Learned estimates of DFT results for known or invented materials:

## rhombohedral PbMnBa₃O₉ (space group R3)
ML-r2SCAN results
CBM effective mass: 3 m_0

## LiPaCSe (space group R-3m)
ML-r2SCAN results
CBM effective mass: 1.6 m_0

## Ge4H6N8O4 (space group Fdd2)
ML-r²SCAN+rVV10 results
CBM effective mass: 1.1 m_0

## monoclinic HfSe₂Cl₂ (space group C2/m)
ML-r²SCAN+rVV10 results
CBM effective mass: 0.9 m_0

## Lu30ScGaO48 (space group P2)
ML-r²SCAN, over all directions results
CBM effective mass: 0.5 m_0

## monoclinic AcBeRbF₆ (space group P2₁/m)
ML-r2SCAN results
CBM effective mass: 0.6 m_0

## trigonal CdOsNa₂H₆ (space group P3̄m1)
ML-r2SCAN results
CBM effective mass: 0.7 m_0

## Ca6Ga3FeGe6O24 (space group I-4)
ML-r²SCAN+U results
CBM effective mass: 10 m_0

## Mg7O13 (space group P-1)
ML-HSE06 results
CBM effective mass: 2.2 m_0

## K3Bi2AlS6 (space group C2/m)
ML-r²SCAN+rVV10 results
CBM effective mass: 0.5 m_0

## monoclinic HgBe₄Cs₂F₁₃ (space group P2₁)
ML-r2SCAN results
CBM effective mass: 18 m_0

## monoclinic Sr₃O₆H (space group Cm)
ML-r²SCAN+U results
CBM effective mass: 6 m_0

## orthorhombic NpSrSe₂OF₃ (space group Pmm2)
ML-r²SCAN+rVV10 results
CBM effective mass: 4 m_0

## monoclinic C₃H₉BF₃P (space group P2₁/m)
ML-r²SCAN+rVV10 results
CBM effective mass: 1.6 m_0

## K2MgGeTe4 (space group I-42m)
ML-r²SCAN+rVV10 results
CBM effective mass: 0.4 m_0

## trigonal Cr₂ScRbO₈ (space group P3̄m1)
ML-r2SCAN results
CBM effective mass: 1.9 m_0

## monoclinic V₂SrFrHO₁₀ (space group C2/m)
ML-r2SCAN results
CBM effective mass: 8 m_0

## monoclinic Ga₈Sc₃YBa₁₂O₃₀ (space group Cc)
ML-r2SCAN results
CBM effective mass: 0.5 m_0

## tetragonal In₃CuB₂Te₂ (space group P4̄m2)
ML-r²SCAN+rVV10 results
CBM effective mass: 0.19 m_0

## CaPtP2O7 (space group Imma)
ML-r2SCAN results
CBM effective mass: 2.7 m_0

## tetragonal CoCu₂Sr₂O₂Se₂ (space group I4/mmm)
ML-r2SCAN results
CBM effective mass: 1.1 m_0

## monoclinic NpAgK₂O₄ (space group P2/m)
ML-r²SCAN+rVV10 results
CBM effective mass: 9 m_0

## K2Li4SbAs (space group Pmm2)
ML-r²SCAN+rVV10 results
CBM effective mass: 0.28 m_0

## trigonal HgCdMg₆O₈ (space group P3)
ML-r²SCAN+rVV10 results
CBM effective mass: 0.4 m_0